These calculated values have been blurred a little, so none is exact

According to approximate HSE, a Si atom occupying a Hf lattice site complexed with a La atom occupying a Hf lattice site in HfZrO4 (space group Pc, #7) (long-range-ordered alloy) (remark: La_Hf–Si_Hf(-1) can rearrange into a lower defect; some electrons of La_Hf–Si_Hf(-3) may be the host's own) has a transition level above valence band (-1/-3) of 5.52 eV.